At the ML-r2SCAN level, ZrGa3Cu3Ag4Pd (No. 187) shows a universal anisotropy index A^U of 0.50.
According to ML-r2SCAN+rVV10 and r2SCAN, Ag3TaTe2S2 (Cmm2) has a largest shear piezoelectric modulus d of 10.7 pC/N.
According to ML-HSE06, In5As3Se3 (Cm) has an estimated band-gap energy (incl. SOC) of 0.80 eV.
According to ML-r2SCAN, TiVGaN (No. 164) has a ρλ along the worst axis of 46.4 ×10⁻¹⁶ Ω m².
According to ML-r2SCAN+U, Ni2PHCl2O10 (No. 160) has a hydrostatic bulk modulus of 49 GPa.
At the ML-r2SCAN+rVV10 shifted to the HSE06 gap level, KCa5Cd4GeP5 (No. 166) shows an ideal PCE at 0.5 μm absorber thickness (direct transitions only) of 24.2 %.
At the ML-r2SCAN level, La2YTaO7 (Imma) shows a vibrational part of the static dielectric constant of 31.1.
According to ML-r2SCAN, Y2Co2P2C (No. 147) has a minimum plasma frequency of 2.23 eV.
According to ML-r2SCAN+rVV10, Ba2HgTeSe5 (Cmc21) has a D_calc of 6.17 g/cm³.
According to ML-r2SCAN+rVV10 with HSE06 band edges, a cubic ScAl3(110) contact on orthorhombic InS(010), fit 3 (remark: this method failed a lab check) has a hole Schottky barrier of 1.17 eV.
At the ML-r2SCAN level, Ho2Sc2Cr2B2As3 (No. 65) shows an interband part of Im ε(ω) at a photon energy of 0.75 eV of 17.2.
According to ML-r2SCAN, EuGaO3 (No. 63) has a vibrational Helmholtz free energy at 100 K of 59.3 meV per atom.
At the ML-r2SCAN shifted to the HSE06 gap level, Ba3GaN3 (P63/m) shows an estimated absorption onset energy minus bandgap of 0.376 eV.
According to ML-r2SCAN+U and HSE06, NaGaW2O8 (No. 105) has a centre of the most intense infrared absorption band of 544 cm-1.
According to ML-r2SCAN, Ni8Ga (No. 139) has a CIE L* of 85.0.
At the ML-r2SCAN level, CaAsO3 (No. 14) shows a highest LO phonon frequency at Γ of 889 cm-1.